Estimated by a model fitted to DFT

estimated HSE06 predicts that a defect pair of a Sr dopant on a Ga site and a Na dopant on an In site in CuAu-I ordered In$_{0.5}$Ga$_{0.5}$As (compositionally ordered alloy) (remark: shallow levels aren't counted) has a transition level below conduction band (-1/-2) of 0.25 eV.

ML-estimated HSE06 predicts that a defect pair of a Li dopant on a Ti site and an In dopant on a Ti site in anatase titania has a binding energy (positive if they attract) (In_Ti(0) + Li_Ti(+1) → In_Ti–Li_Ti(+1)) of 0.53 eV.